Surrogate-model predictions

| crystal | space group | system | method | binding energy (positive if they attract) (between neutral defects) [eV] |
|---|---|---|---|---|
| cubic BAs | F-43m | As on B's site next to Cd on B's site | ML-predicted DFT-HSE06 | 1.27 |
| HfZrO4 | Pc | Ge_Hf–Sc_Hf pair, ordered alloy structure | estimated DFT-HSE06 | 0.32 |